# A fitted model's guesses for real and hypothetical materials

A Cu$_{i}$ center in Ag$_{2}$CdSnSe$_{3}$S (space group Cm, No. 8) (at the defect's most favorable μ limit) was studied in ML-r2SCAN+rVV10 with HSE06 band edges (remark: further charges may be stable), where its formation energy ΔE$_{f}$ with the Fermi level at the center of the bandgap equals 0.81 eV.
A H$_{i}$ center in Sn$_{3}$O$_{4}$ (space group P4$_{2}$/mbc, No. 135) (at the defect's most favorable μ limit) was studied in ML-r2SCAN with HSE06 band edges (remark: further charges may be stable), where its formation energy ΔE$_{f}$ with the Fermi level at the center of the bandgap equals 1.34 eV.
Interstitial Cu in La3CuS5 (space group P63/mcm) (in the growth that favours it most) was studied in ML-r2SCAN+rVV10 with HSE06 band edges (remark: further charges may be stable), where its formation energy ΔE$_{f}$ with the Fermi level at the center of the bandgap equals 0.68 eV.
An Al$_{Zn}$ center in ordered Mg$_{0.5}$Cd$_{0.25}$Zn$_{0.25}$S (space group I$\bar{4}$2m, No. 121) (at the defect's most favorable μ limit) was studied in ML-r2SCAN with HSE06 band edges (remark: further charges may be stable), where its formation energy ΔE$_{f}$ with the Fermi level at the center of the bandgap equals -0.59 eV.
Within ML-r2SCAN with HSE06 band edges, a Cd$_{Cu}$ center in AgCu$_{2}$PSe$_{4}$ (space group I$\bar{4}$2m, No. 121) (at the defect's most favorable μ limit) (remark: further charges may be stable) is found to have a formation energy ΔE$_{f}$ with the Fermi level at the center of the bandgap of 0.86 eV.
A C$_{P}$ center in CdGa$_{4}$P$_{4}$S (space group R3m, No. 160) (at the defect's most favorable μ limit) was studied in ML-r2SCAN with HSE06 band edges (remark: further charges may be stable), where its formation energy ΔE$_{f}$ with the Fermi level at the center of the bandgap equals 1.18 eV.
Within ML-r2SCAN+rVV10 with HSE06 band edges, a Te$_{Cd}$ center in ordered Mg$_{0.25}$Cd$_{0.75}$Te (space group P$\bar{4}$m2, No. 115) (at the defect's most favorable μ limit) (remark: further charges may be stable) is found to have a formation energy ΔE$_{f}$ with the Fermi level at the center of the bandgap of 1.57 eV.
An Al$_{C}$ center in SiC (space group P$\bar{6}$m2, No. 187) (at the defect's most favorable μ limit) was studied in ML-r2SCAN with HSE06 band edges (remark: further charges may be stable), where its formation energy ΔE$_{f}$ with the Fermi level at the center of the bandgap equals 7.06 eV.
Within ML-r2SCAN with HSE06 band edges, a Sr$_{K}$ center in K$_{4}$Na$_{2}$Be$_{9}$Se$_{12}$ (space group P$\bar{1}$, No. 2) (at the defect's most favorable μ limit) (remark: further charges may be stable) is found to have a formation energy ΔE$_{f}$ with the Fermi level at the center of the bandgap of 0.66 eV.
A Ni$_{Zn}$ center in ordered Mg$_{0.5}$Zn$_{0.5}$Te$_{0.5}$Se$_{0.5}$ (space group R3m, No. 160) (at the defect's most favorable μ limit) was studied in ML-r2SCAN+rVV10 with HSE06 band edges (remark: further charges may be stable), where its formation energy ΔE$_{f}$ with the Fermi level at the center of the bandgap equals 0.75 eV.
Within ML-r2SCAN with HSE06 band edges, S on Mg's site in Tm2MgP2S9 (space group C2/c) (in the growth that favours it most) (remark: further charges may be stable) is found to have a formation energy ΔE$_{f}$ with the Fermi level at the center of the bandgap of 1.21 eV.
Within ML-r2SCAN with HSE06 band edges, a H$_{i}$ center in LiB$_{13}$C$_{2}$ (space group Imma, No. 74) (at the defect's most favorable μ limit) (remark: further charges may be stable) is found to have a formation energy ΔE$_{f}$ with the Fermi level at the center of the bandgap of 1.67 eV.
Within ML-r2SCAN with HSE06 band edges, Se on S's site in MgS (space group Fm-3m) (in the growth that favours it most) (remark: further charges may be stable) is found to have a formation energy ΔE$_{f}$ with the Fermi level at the center of the bandgap of 0.22 eV.
A Pd$_{Cu}$ center in orthorhombic Cu$_{2}$CdGeSe$_{4}$ was studied in an ML model of the study of a defect (r2SCAN+rVV10, against HSE06's band edges) (remark: further charges may be stable), where its defect formation energy for a midgap Fermi level, minimized over the allowed atomic chemical potentials equals 1.31 eV.
A N$_{O}$ center in BaSr$_{2}$AlO$_{4}$F (space group I4/mcm, No. 140) (at the defect's most favorable μ limit) was studied in ML-r2SCAN with HSE06 band edges (remark: further charges may be stable), where its formation energy ΔE$_{f}$ with the Fermi level at the center of the bandgap equals 1.16 eV.
Within ML-r2SCAN with HSE06 band edges, a Zn$_{Li}$ center in Li$_{2}$PdO$_{2}$ (space group Immm, No. 71) (at the defect's most favorable μ limit) (remark: further charges may be stable) is found to have a formation energy ΔE$_{f}$ with the Fermi level at the center of the bandgap of 1.36 eV.
Sb on Ta's site in Cd4Ta2O9 (space group P-3c1) was studied in an ML model of the study of a defect (r2SCAN, against HSE06's band edges) (remark: further charges may be stable), where its defect formation energy for a midgap Fermi level, minimized over the allowed atomic chemical potentials equals -0.06 eV.
F on O's site in SrO (space group Fm-3m) (in the growth that favours it most) was studied in ML-r2SCAN with HSE06 band edges (remark: further charges may be stable), where its formation energy ΔE$_{f}$ with the Fermi level at the center of the bandgap equals -1.25 eV.
A Cl$_{Se}$ center in Mg$_{3}$SeS$_{2}$ (space group Immm, No. 71) (at the defect's most favorable μ limit) was studied in ML-r2SCAN with HSE06 band edges (remark: further charges may be stable), where its formation energy ΔE$_{f}$ with the Fermi level at the center of the bandgap equals -0.59 eV.
A H$_{i}$ center in BiSbTe$_{3}$ (space group R3m, No. 160) was studied in an ML model of the study of a defect (r2SCAN+rVV10, against HSE06's band edges) (remark: further charges may be stable), where its defect formation energy for a midgap Fermi level, minimized over the allowed atomic chemical potentials equals 1.59 eV.
Within an ML model of the study of a defect (r2SCAN, against HSE06's band edges), interstitial P in Ca2Ta2O7 (space group Fd-3m) (remark: further charges may be stable) is found to have a defect formation energy for a midgap Fermi level, minimized over the allowed atomic chemical potentials of 3.53 eV.
Within an ML model of the study of a defect (r2SCAN+rVV10, against HSE06's band edges), a N$_{S}$ center in HgS (space group P3$_{2}$21, No. 154) (remark: further charges may be stable) is found to have a defect formation energy for a midgap Fermi level, minimized over the allowed atomic chemical potentials of 3.80 eV.
Within ML-r2SCAN with HSE06 band edges, a Ce$_{Hf}$ center in RbHfF$_{5}$ (space group Cmce, No. 64) (at the defect's most favorable μ limit) (remark: further charges may be stable) is found to have a formation energy ΔE$_{f}$ with the Fermi level at the center of the bandgap of 0.67 eV.
A V$_{La}$ center in La$_{4}$SeO$_{5}$ (space group C2/m, No. 12) (at the defect's most favorable μ limit) was studied in ML-r2SCAN with HSE06 band edges (remark: further charges may be stable), where its formation energy ΔE$_{f}$ with the Fermi level at the center of the bandgap equals 1.45 eV.